Estimated by a model fitted to DFT

estimated HSE06 gives N on O's site next to a vacancy of Hf in monoclinic HfO2 in P21/c a binding energy (positive if they attract) (N_O(-1) + v_Hf(-1) → N_O–v_Hf(-2)) of 2.39 eV.